Surrogate-model predictions

Q: What does ML-estimated r2SCAN+rVV10 give for the Al(001)/bixbyite-type Y$_2$O$_3$(110) interface (remark: this method failed a lab check: a work of adhesion's change between two substrates)?
A: The W$_{sep}$ is 1.27 J m⁻².

Q: What does ML-estimated r2SCAN+rVV10 give for Pm-3m NdZn(100) on Pnma BaI2(100) (remark: this method failed a lab check: work of separation)?
A: The W$_{sep}$ is 0.73 J m⁻².

Q: What does ML-estimated r2SCAN+rVV10 give for Tl(0001) on CsGeI$_3$(11$\bar{2}$0) (remark: this method failed a lab check: work of separation)?
A: The W$_{sep}$ is 0.25 J m⁻².

Task: estimate the ML-estimated r2SCAN+rVV10 result for Mo$_3$B$_2$(201) on PtAs$_2$(110) (remark: this method failed a lab check: work of separation).
Answer: W$_{sep}$ 3.09 J m⁻²

Q: What does ML-estimated r2SCAN+rVV10 give for P4/mmm Sr2Nb5O9(001) on Fd-3m Ge(111) (remark: this method failed a lab check: work of separation)?
A: The W$_{sep}$ is 1.44 J m⁻².

Task: estimate the ML-estimated r2SCAN+rVV10 result for HfIr$_3$(100) on Nb$_5$Se$_4$(110).
Answer: W$_{sep}$ 2.89 J m⁻²

Task: estimate the ML-estimated r2SCAN+rVV10 result for Pm-3m LaPd3(110) on Fm-3m Cu(111).
Answer: W$_{sep}$ 3.04 J m⁻²

Q: What does ML-estimated r2SCAN+rVV10 give for YGa$_2$(0001) on ZrB$_2$(10$\bar{1}$1)?
A: The W$_{sep}$ is 2.57 J m⁻².